Machine-learning estimates for materials that may not exist (not calculations)

formula & space group & functional & shear modulus [GPa] \\
\hline
N2CrPd9 & P4/mmm & ML-r2SCAN meta-GGA & 54 \\